Machine-learning estimates, not calculations

monoclinic HfO2, Re on the Hf sublattice and a single Lu atom replacing Hf on neighbouring sites by surrogate HSE06 (remark: shallow levels aren't counted) → transition level above valence band (+1/0) 2.79 eV